Neural-network predictions

- Li8ThTe6 (R-3), (11-20) surface: ML-r2SCAN+rVV10 surface formation energy 0.41 J/m2
- Ir4Pd11 (101) surface (P-1, triclinic): ML-r²SCAN surface formation energy 1.89 J/m2
- Hg2In4Sn3 (I4/mmm), (118) surface: ML-r²SCAN surface formation energy 0.33 J/m2
- FeIr4Ru (011) surface (Pmmm, orthorhombic): ML-r²SCAN surface formation energy 2.73 J/m2